Approximate values from a learned model for materials that may not exist.

[ML-r2SCAN with HSE06 band edges] RbPO3 in P21, native rubidium interstitial (Rb_i) (remark: further charges may be stable): transition level ε(0/-) measured from the VBM = 6.1 eV
[ML-r2SCAN+rVV10] a-N47H53 (density 1.812 g/cm³) (remark: a learned potential made the glass): E_form = -0.3 eV atom⁻¹
[ML-r2SCAN meta-GGA] Hf5Sn3 contact on CdS(0001): interface energy E_int = -0.7 J m⁻²
[ML-r2SCAN+rVV10] (100)-oriented Tl3CdIF4 surface in C2/m: VBM depth below vacuum = 5.5 eV
[ML-r2SCAN meta-GGA] LaPtF7 in P21/c, (102) surface: VBM depth below vacuum = 7.9 eV
[ML-r2SCAN and PBEsol+U] Lu5W2O12 in P21/m: high-frequency dielectric constant = 5.2
[ML-r2SCAN meta-GGA] TlCu2AlS4 in Ama2, temperature: 300: average lattice thermal conductivity κL at 300 K without isotope scattering (Boltzmann transport equation, r2SCAN) = 0.8 W m⁻¹ K⁻¹
[ML-r2SCAN meta-GGA] NiRhP in P4/nmm, neutral phosphorus vacancy defect (VP), P-rich: defect formation enthalpy ΔHf = 3.5 eV